According to ML-DFT-r2SCAN, Mn2AlCr3S8 [R-3m] (remark: without LO-TO splitting) has a highest Γ-point phonon frequency of 387 1/cm. According to ML-DFT-r2SCAN, Ca3AlN3 [Cmcm] (remark: without LO-TO splitting) has a highest Γ-point phonon frequency of 752 1/cm.